Estimated by a model fitted to DFT

* orthorhombic Ta₃N₅(001) on rhombohedral RbTmO₂(10-14): estimated r2SCAN+rVV10 ideal work of separation 1.34 J m⁻²
* P63/mmc Ru(10-10) on C2/m CuAl(11-2): estimated r2SCAN+rVV10 ideal work of separation 4.23 J m⁻²
* orthorhombic PdSi(011) on rock-salt TbAs(100): estimated r2SCAN+rVV10 ideal work of separation 1.43 J m⁻²
* cubic LaPt₂(111) on trigonal Ge₂Sb₂Te₅(0001): estimated r2SCAN+rVV10 (remark: this method failed a lab check: work of separation) ideal work of separation 1.58 J m⁻²
* orthorhombic CaTi₂O₄(001) on cubic La(100): estimated r2SCAN+rVV10 ideal work of separation 1.77 J m⁻²
* β′-NbRu(101) on tetragonal SrGa₄(112): estimated r2SCAN+rVV10 ideal work of separation 2.67 J m⁻²
* hexagonal Ru(0001) on tetragonal TaO₂(110): estimated r2SCAN+rVV10 ideal work of separation 2.24 J m⁻²
* cubic SrHg(111) on cubic Na₂Se(110): estimated r2SCAN+rVV10 (remark: this method failed a lab check: work of separation) ideal work of separation 0.73 J m⁻²